Surrogate-model predictions

6H SiC(0001)B grown on orthorhombic InS(101) was studied in estimated r²SCAN+rVV10, where its interface separation energy equals 1.84 J m⁻².